## InAs/Al0.75Ga0.25Sb on InP(110)
ML-HSE06+SOC results
remark: this method failed a lab check
electron barrier from the first layer into the second: 0.85 eV

## GaAs0.1875P0.3125Sb0.5/Al0.8125Ga0.1875As on In0.0625Ga0.9375P(001)
ML-HSE06+SOC results
remark: this method failed a lab check
electron barrier from the first layer into the second: -0.15 eV

## GaSb/In0.625Al0.1875Ga0.1875As0.4375Sb0.5625 on In0.0625Al0.4375Ga0.5As0.5Sb0.5(001)
ML-HSE06+SOC results
remark: this method failed a lab check
electron barrier from the first layer into the second: -0.44 eV

## Si/Si$_{1-x}$Ge$_{x}$ (x = 0.84375) interface, strained to Si$_{0.5}$Ge$_{0.5}$ (001)
ML-HSE06+SOC results
remark: this method failed a lab check
electron barrier from the first layer into the second: 0.63 eV

## Zn$_{0.3125}$Cd$_{0.6875}$S$_{0.4375}$Te$_{0.5625}$/ZnTe interface, strained to InP (001)
ML-HSE06+SOC results
remark: this method failed a lab check
electron barrier from the first layer into the second: 1.04 eV

## Ge/In$_{x}$Al$_{1-x}$As (x = 0.125) interface, strained to Ge (001)
ML-HSE06+SOC results
remark: this method failed a lab check
electron barrier from the first layer into the second: 0.07 eV

## AlAs$_{1-x}$Sb$_{x}$ (x = 0.125)/AlAs$_{1-x}$P$_{x}$ (x = 0.125) interface, strained to In$_{0.5625}$Al$_{0.4375}$P (110)
ML-HSE06+SOC results
remark: this method failed a lab check
electron barrier from the first layer into the second: 0.03 eV

## AlAs$_{1-x}$Sb$_{x}$ (x = 0.1875)/Cd$_{0.5625}$Mg$_{0.4375}$S$_{0.3125}$Se$_{0.6875}$ interface, strained to GaAs (110)
ML-HSE06+SOC results
remark: this method failed a lab check
electron barrier from the first layer into the second: -0.36 eV

## AlSb/GaAs0.1875Sb0.8125 on InAs0.625Sb0.375(001)
ML-HSE06+SOC results
remark: this method failed a lab check
electron barrier from the first layer into the second: -0.84 eV

## In$_{0.25}$Al$_{0.25}$Ga$_{0.5}$Sb/GaSb interface, strained to In$_{0.25}$Al$_{0.75}$Sb (001)
ML-HSE06+SOC results
remark: this method failed a lab check
electron barrier from the first layer into the second: -0.21 eV

## In0.375Ga0.625As/In0.375Ga0.625As0.875P0.125 on InP(001)
ML-HSE06+SOC results
remark: this method failed a lab check
electron barrier from the first layer into the second: 0.07 eV

## In0.1875Al0.8125As0.0625P0.9375/GaAs0.1875P0.8125 on GaP(001)
ML-HSE06+SOC results
remark: this method failed a lab check
electron barrier from the first layer into the second: 0.53 eV

## AlAs$_{1-x}$P$_{x}$ (x = 0.9375)/Al$_{x}$Ga$_{1-x}$As (x = 0.3125) interface, strained to AlAs (001)
ML-HSE06+SOC results
remark: this method failed a lab check
electron barrier from the first layer into the second: 0.54 eV

## GaAs$_{1-x}$Sb$_{x}$ (x = 0.5)/In$_{0.3125}$Al$_{0.6875}$As$_{0.375}$Sb$_{0.625}$ interface, strained to InP (001)
ML-HSE06+SOC results
remark: this method failed a lab check
electron barrier from the first layer into the second: 0.47 eV

## Al$_{x}$Ga$_{1-x}$As (x = 0.125)/Al$_{x}$Ga$_{1-x}$As (x = 0.4375) interface, strained to InP (001)
ML-HSE06+SOC results
remark: this method failed a lab check
electron barrier from the first layer into the second: 0.33 eV

## In$_{x}$Ga$_{1-x}$As (x = 0.3125)/In$_{0.375}$Al$_{0.5625}$Ga$_{0.0625}$As interface, strained to GaAs (001)
ML-HSE06+SOC results
remark: this method failed a lab check
electron barrier from the first layer into the second: 0.50 eV